Machine-learning estimates, not calculations

c-indium sesquioxide, As(O)-Sr(In) pair by ML-estimated DFT-HSE06 -> complex binding energy for (As(O)–Sr(In))^{-} formed from As(O)^{0} + Sr(In)^{-} (positive means attraction) 0.08 eV
theta-aluminium oxide, In(Al)-K(i) pair by estimated DFT-HSE06 -> complex binding energy for (In(Al)–K(i))^{-} formed from In(Al)^{0} + K(i)^{-} (positive means attraction) 1.16 eV
hafnium dioxide (Pca21, no. 29), Na(Hf)-O(i) pair by ML-estimated DFT-HSE06 -> complex binding energy for (Na(Hf)–O(i))^{3-} formed from Na(Hf)^{3-} + O(i)^{0} (positive means attraction) 0.78 eV
monoclinic zirconium oxide (P21/c, no. 14), Al(Zr)-Na(i) pair by surrogate DFT-HSE06 -> complex binding energy for n-type limit, EF = Ec (positive means attraction) 0.81 eV
CuAu-I ordered In0.5Ga0.5As, Ti(In)-Mn(i) pair, chemically ordered alloy by ML-predicted DFT-HSE06 (remark: shallow levels aren't counted) -> transition level ε(2+/+) measured from the VBM 0.22 eV
rutile TiO2 (P42/mnm), interstitial Fe next to interstitial K by ML-predicted DFT-HSE06 (remark: shallow levels aren't counted) -> transition level ε(3+/2+) measured from the VBM 1.96 eV
β-carborundum, Au(C)-Be(Si) pair by ML-estimated DFT-HSE06 -> complex binding energy for p-type limit, EF = Ev (positive means attraction) 3 eV
cubic yttrium(III) oxide, Nb(Y)-C(i) pair by surrogate DFT-HSE06 -> complex binding energy for neutral defects (positive means attraction) 2.52 eV
ordered ferroelectric Hf0.5Zr0.5O2, interstitial arsenic diffusion, q = +3 by ML-predicted DFT-HSE06 -> migration barrier 2.07 eV
C (Fd-3m), B on C's site next to interstitial H by ML-DFT-HSE06 (remark: shallow levels aren't counted) -> transition level ε(0/−) measured from the VBM 3.82 eV
ordered zinc-blende Si0.5Ge0.5, interstitial cobalt diffusion, q = +3 by estimated DFT-r2SCAN -> migration barrier 1 eV
diamond cubic elemental silicon (Fd-3m, no. 227), P(Si)-Li(i) pair by ML-estimated DFT-HSE06 (remark: shallow levels aren't counted) -> transition level ε(2+/0) measured from the VBM 0.87 eV